Estimates, from a fitted model

# ML-estimated band-gap energy [electron volts]; ML-estimated Debye temperature [K]; ML-estimated heat conductivity [W/(m K)]; ML-estimated dielectric constant; ML-estimated formation energy [eV/atom]
Fe1.85Ni0.15SiO4: 3.25 520 2.88 8.7 -2.2
Fd-3m CsZr0.57W1.43O6: 3.56 290 1.38 24.3 -2.6
Rb2LiAlCl6: 7.39 230 0.81 7.1 -2.2
CuGaS1.29Se0.71: 2.14 310 3.64 9.8 -0.68
Eu2S3: 1.69 260 1.92 15.9 -2.2
NaPSe3: 2.16 170 1.21 10.1 -0.55
Sr0.5P0.6Sb0.4O3: 4.77 430 3.40 8.3 -2.6
Ba3Ti2O5F4: 3.60 340 1.89 27.4 -3.7
Sr2ScO3F: 5.62 450 2.51 19.0 -3.7
Cd0.56Hg0.44O: 2.11 180 4.76 9.1 -0.9
Gd(GaS2)3: 2.80 290 1.20 13.2 -1.3
V2O4.8S0.2: 1.38 480 2.74 12.0 -2.3
InSb2Se4Cl: 1.37 180 0.68 53 -0.47
AgGaI4N2: 2.74 110 0.77 6.1 -0.14
SrLa2ZnO5: 4.75 390 1.93 27.4 -3.2
Cs2Er3ReI9Cl6: 1.83 110 0.447 6.8 -1.6